# Neural-network predictions

Compound	Symmetry	System	Theory	Remark	Result
monoclinic C₁₄H₁₃NO₄S	P2₁	V_H× defect, H-rich	ML-r2SCAN+rVV10	-	energy of formation 1.70 eV
Sc2O3	C2/m	H on O's site, in the growth that favours it most	ML-r2SCAN with HSE06 band edges	further charges may be stable	defect formation energy at mid-gap -0.21 eV
KNpV2O8	C2/m	(20-1) surface, from the bulk band edges	ML-r2SCAN	-	ionization potential 6.78 eV
tetragonal Rb₂PdI₂Cl₄	I4/mmm	-	ML-r2SCAN and r2SCAN+rVV10	-	static εr 21.6
amorphous Si21In26Te53	-	-	ML-r2SCAN with HSE06's shift	a learned potential made the glass; this method failed a lab check	predicted optical band gap Eg from the Tauc plot 0.84 eV
Fd-3m Si(100) on Imma MgB7(010)	-	-	ML-r2SCAN+rVV10 with HSE06 band edges	-	valence band offset ΔEv (positive if lower in MgB₇) 0.52 eV
hexagonal Hf₃Cr₃CoP₂	P6̄2m	-	ML-r2SCAN	-	enthalpy of formation -0.66 eV atom⁻¹
(011)-oriented orthorhombic Li₂SO₄ surface	Cmcm	from the bulk band edges	ML-r2SCAN	-	ionization potential 7.42 eV
orthorhombic Y₄O₄Se₃	Amm2	-	ML-r2SCAN	-	valence-band hole effective mass 0.53 m₀
BaBe(CN2)2	I-42d	(102) surface	ML-r2SCAN	-	ionization potential 4.96 eV
trigonal KZr₂SbSe₆	P3̄1m	-	ML-r2SCAN	-	static εr 26.6
(101̄)-oriented monoclinic Mg₃Zn₂As₄ surface	C2/m	-	ML-r2SCAN+rVV10	-	E_vac − EF 4.57 eV